Estimates for ideal, clean interfaces

Calculations on R-3m RbLaO2(10-14) on Pbam Bi2Al4O9(010) with ML-r2SCAN+rVV10 yield a work of separation of 0.61 J/m².